{"formula": "monoclinic CsLaGeSe₄", "sg": "P2₁", "xc": "ML-r2SCAN+rVV10 and r2SCAN", "h⁺ polaron binding energy [meV]": 51}
{"formula": "rhombohedral cadmium selenide (CdSe)", "sg": "R3m", "xc": "ML-r2SCAN+rVV10 and r2SCAN", "h⁺ polaron binding energy [meV]": 26.5}
{"formula": "monoclinic Ac(OH)₂Cl", "sg": "P2₁/m", "xc": "ML-DFT (r2SCAN)", "h⁺ polaron binding energy [meV]": 243}
{"formula": "tetragonal AgAlSnTe₄", "sg": "I4̄", "xc": "ML-r2SCAN+rVV10 and r2SCAN", "h⁺ polaron binding energy [meV]": 7.0}
{"formula": "rhombohedral CeZn₂H₆C₅O₈", "sg": "R3̄", "xc": "ML-DFT (r2SCAN)", "h⁺ polaron binding energy [meV]": 295}
{"formula": "orthorhombic MgPbO₂", "sg": "Pna2₁", "xc": "ML-DFT (r2SCAN)", "h⁺ polaron binding energy [meV]": 184}
{"formula": "orthorhombic Gd₃Y₃Te₆N₂", "sg": "Cmcm", "xc": "ML-r2SCAN+rVV10 and r2SCAN", "h⁺ polaron binding energy [meV]": 26.3}
{"formula": "tetragonal Sc₈SbSe₉N₃", "sg": "I4/m", "xc": "ML-r2SCAN+rVV10 and r2SCAN", "h⁺ polaron binding energy [meV]": 37}